ML-r2SCAN predicts that orthorhombic MnRuSn (space group #62) has a plasma frequency of 2.87 eV. ML-r2SCAN gives ScZrPd2 (space group P4/mmm) a plasma frequency of 5.62 eV. ML-r2SCAN predicts that Er3Ni6Si2 (space group C222) has a plasma frequency of 2.43 eV. ML-r2SCAN gives Sr3Sc3Nb2Ag9Rh2 (space group P63/mmc) a plasma frequency of 2.35 eV.